compound & space group & system & theory & remark & result \\
\hline
orthorhombic BaPd(010) deposited on cubic SrF$_2$(110), fit 2 & - & - & ML-r2SCAN+rVV10 & this method failed a lab check & work of separation 0.55 J/m^2 \\
Zr$_2$S & P6$_3$/mmc & - & ML-r2SCAN & - & intrinsic resistivity at 300 K 54 uOhm cm \\
Sc4CoNi3 & P4/mmm & - & ML-HSE06 & - & estimated bandgap energy 0.00 eV \\
antifluorite Mg$_2$C & - & P$_{\mathrm{C}}$ & ML-HSE06 & further charges may be stable & donor level (+/0) above E$_v$ 1.38 eV \\
RuCo6Al5 & Cmmm & (010) surface & ML-r2SCAN & - & electron work function 4.86 eV \\
Zn$_6$HfPt & P4/mmm & - & ML-r2SCAN & - & shear modulus G 44.5 GPa \\
Mg2ZrCoAu & P63/mcm & - & ML-r2SCAN & - & estimated bandgap energy 0.00 eV \\
Bi$_6$TeS$_{12}$ & R-3 & - & ML-HSE06 & - & electronic contribution to the dielectric constant 10.1 \\
EuNiCl$_3$ & Pm-3m & - & ML-PBEsol & - & intrinsic resistivity at 300 K 40.2 uOhm cm \\
ScSbTeO$_6$ & P-31c & - & ML-r2SCAN & - & shear modulus G 77 GPa \\
Mg$_2$Ga$_6$Ge & Immm & V$_{\mathrm{Mg}}^{0}$, Mg-rich chemical potentials & ML-r2SCAN & - & E$_f$ 0.64 eV \\
NaAlW$_2$O$_8$ & P2/c & - & ML-HSE06 & - & electronic contribution to the dielectric constant 3.73 \\
Ba$_3$Zn$_2$As$_4$ & C2/m & - & ML-r2SCAN+rVV10 & - & incompressibility 47.8 GPa \\
amorphous W$_{56}$B$_{27}$La$_{10}$N$_7$ (mass density 3.048 g cm⁻³) & - & - & ML-r2SCAN+rVV10 & a learned potential made the glass & formation energy 0.30 eV/atom \\
C$_{11}$H$_{14}$N$_2$O$_5$ & P2$_1$ & - & ML-r2SCAN & - & electronic contribution to the dielectric constant 2.68 \\
CaHfO3/La0.5Y0.5ScO3 on SrTiO3(001) & - & - & an ML model of a dielectric-dependent hybrid + SOC & this method failed a lab check & ΔE$_v$ (CaHfO$_3$ relative to La$_{0.5}$Y$_{0.5}$ScO$_3$) -0.53 eV \\